formula, symmetry, case, method, remark, result
Sr₂HgP₂, I4/mmm, -, ML-r2SCAN meta-GGA, -, mean lattice thermal conductivity with one isotope of each element at 300 K by the Boltzmann equation in r2SCAN 2.95 W/(m K)
La₂In₃Se₂S₄, P2₁/c, -, ML-r2SCAN meta-GGA, -, electronic permittivity 7.31
F-43m InAs(110) on I-42d CuBS2(110), -, -, ML-r2SCAN+rVV10 with HSE06 band edges, -, valence offset (film less substrate) 0.73 eV
(010)-oriented Ti₃Ta₂Mo surface, P1̄, -, ML-r2SCAN meta-GGA, -, work function 4.53 eV
Y₂RhZn₃, P3̄m1, -, ML-r2SCAN meta-GGA, -, bulk modulus 90 GPa
(010)-oriented Mn₂Co₁₃ surface, C2/m, -, ML-r2SCAN meta-GGA, -, work function 4.64 eV
crystalline AlTa/a-ZrO₂, -, -, ML-r2SCAN meta-GGA, a learned potential made the glass; this method failed a lab check, effective work function 3.70 eV
ScC3N5, Imm2, -, ML-r2SCAN+rVV10, -, static dielectric constant 10.1
"Ba-H glass (26 at.% H, balance Ba, 2.329 g/cm3)", -, -, ML-r2SCAN+rVV10, a learned potential made the glass, Young's modulus 28.0 GPa
Bi6Se2Cl3O4F3, I-4, -, ML-r2SCAN+rVV10, -, hole mass 2.33 m_e
"Ca₀.₅Pb₀.₅HfO₃/sodium tantalate heterojunction, strained to K₀.₅Ag₀.₅TaO₃ (001)", -, -, an ML model of a dielectric-dependent hybrid + SOC, this method failed a lab check, electron barrier from the first layer into the second -1.37 eV
NaSi₃BO₈, P2₁, -, ML-r2SCAN and PBEsol, -, static dielectric constant 5.47
(111)-oriented CaAg₂HfO₄ surface, P2/c, from the bulk band edges, ML-HSE06 hybrid DFT, -, ionization energy 5.83 eV
Sr3LaWN5, Cmcm, "neutral N vacancy, N-rich", ML-r2SCAN meta-GGA, -, formation energy 2.82 eV
Ca3Pd7C2, R-3m, (11-23) surface, ML-r2SCAN+rVV10, -, work function 3.62 eV
Nb₉PdS₇O₆, P3̄m1, -, ML-r2SCAN meta-GGA, -, formation energy -1.74 eV per atom